According to ML-HSE06 hybrid DFT, the (11-20) surface of MgIn10Se10S6 (R3m) (from the bulk band edges) has an electron affinity (EA) of 5.4 eV.

At the ML-HSE06 hybrid DFT level, the (010) surface of Zn4TeS3 (Pmm2) (from the bulk band edges) shows an electron affinity (EA) of 3.7 eV.

According to ML-HSE06 hybrid DFT, the (101) surface of AgGaSeTe (Cc, No. 9) (from the bulk band edges) has an electron affinity (EA) of 4.3 eV.

At the ML-r²SCAN+rVV10 level, the (001) surface of BeFeHg2Se6Zn2 (I-42m, No. 121) (from the bulk band edges) shows an electron affinity (EA) of 4.5 eV.

According to ML-r2SCAN meta-GGA, the (0001) surface of praseodymium oxyselenide (P-3m1, No. 164) (from the bulk band edges) (remark: 4f levels left out) has an electron affinity (EA) of 2.2 eV.

According to ML-r2SCAN meta-GGA, the (0001) surface of Cs3F8Li2Sc (P-3m1, No. 164) (from the bulk band edges) has an electron affinity (EA) of -0.4 eV.

According to ML-HSE06 hybrid DFT, the (102) surface of GeO5Sr3 (I4/mcm, No. 140) (from the bulk band edges) has an electron affinity (EA) of -0.8 eV.

According to ML-HSE06 hybrid DFT, the (210) surface of Gd2Co2O7 (Pnma) (from the bulk band edges) has an electron affinity (EA) of 5.2 eV.

According to ML-r2SCAN meta-GGA, the (001) surface of F11NaPdTl2 (P-1, No. 2) (from the bulk band edges) has an electron affinity (EA) of 7.4 eV.

At the ML-r²SCAN+rVV10 level, the (112) surface of NaSH (I4/m) (from the bulk band edges) shows an electron affinity (EA) of 1.4 eV.

According to ML-HSE06 hybrid DFT, the (010) surface of B2BaO6Sr2 (P-1, No. 2) (from the bulk band edges) has an electron affinity (EA) of 0.4 eV.

According to ML-HSE06 hybrid DFT, the (001) surface of BaF28Ga4Na8Ni3 (Imma, No. 74) (from the bulk band edges) has an electron affinity (EA) of 1.6 eV.

At the ML-HSE06 hybrid DFT level, the (100) surface of BaLa2O5Pd (P4/mbm, No. 127) (from the bulk band edges) shows an electron affinity (EA) of -0.4 eV.

At the ML-r²SCAN+rVV10 level, the (116) surface of AsGaS4 (I-4, No. 82) (from the bulk band edges) shows an electron affinity (EA) of 4.4 eV.

According to ML-r2SCAN meta-GGA, the (010) surface of strontium plumbate (C2/m, No. 12) (from the bulk band edges) has an electron affinity (EA) of 4.1 eV.

According to ML-HSE06 hybrid DFT, the (100) surface of Cl3H7In4NaS8 (P-1, No. 2) (from the bulk band edges) has an electron affinity (EA) of 3.8 eV.

At the ML-HSE06 hybrid DFT level, the (111) surface of C14H19NO3 (P21) (from the bulk band edges) shows an electron affinity (EA) of 1.5 eV.

At the ML-HSE06 hybrid DFT level, the (10-11) surface of Cs3Nb3O6(BO3)2 (P-62m) (from the bulk band edges) shows an electron affinity (EA) of 2.7 eV.

According to ML-HSE06 hybrid DFT, the (211) surface of Tl3NbTe4 (I-43m) (from the bulk band edges) has an electron affinity (EA) of 3.6 eV.

According to ML-r2SCAN meta-GGA, the (20-1) surface of SrNb2O6 (C2/m) (from the bulk band edges) has an electron affinity (EA) of 3.5 eV.

According to ML-r²SCAN+rVV10, the (100) surface of BaBiFMg (P4/nmm, No. 129) (from the bulk band edges) has an electron affinity (EA) of 2.3 eV.

According to ML-r2SCAN meta-GGA, the (01-18) surface of CuMg3O4 (R-3m, No. 166) (from the bulk band edges) has an electron affinity (EA) of 3.1 eV.

According to ML-HSE06 hybrid DFT, the (001) surface of ZnAlMoO4 (P-4m2) (from the bulk band edges) has an electron affinity (EA) of 1.9 eV.

At the ML-HSE06 hybrid DFT level, the (100) surface of Lu2S4Sn (P41212, No. 92) (from the bulk band edges) shows an electron affinity (EA) of 3.4 eV.

According to ML-r2SCAN meta-GGA, the (010) surface of BiCsF4 (Cmcm, No. 63) (from the bulk band edges) has an electron affinity (EA) of 1.6 eV.

According to ML-r2SCAN meta-GGA, the (01-16) surface of PdTe2Th (P3m1, No. 156) (from the bulk band edges) has an electron affinity (EA) of 3.7 eV.

According to ML-HSE06 hybrid DFT, the (101) surface of CsFrI3 (I4/mmm, No. 139) (from the bulk band edges) has an electron affinity (EA) of 3.7 eV.

At the ML-HSE06 hybrid DFT level, the (001) surface of Cs2LiCl3 (Pnma) (from the bulk band edges) shows an electron affinity (EA) of 0.1 eV.

According to ML-r2SCAN meta-GGA, the (110) surface of AsLuSe4 (I41/amd, No. 141) (from the bulk band edges) has an electron affinity (EA) of 5.4 eV.

At the ML-HSE06 hybrid DFT level, the (10-11) surface of NaCoO2 (P63/mmc) (from the bulk band edges) shows an electron affinity (EA) of 1.0 eV.

At the ML-HSE06 hybrid DFT level, the (110) surface of Eu2O6W (C2/c, No. 15) (from the bulk band edges) shows an electron affinity (EA) of 4.5 eV.

At the ML-HSE06 hybrid DFT level, the (211) surface of Bi2Ca2OSr2 (I4/mmm, No. 139) (from the bulk band edges) shows an electron affinity (EA) of 2.2 eV.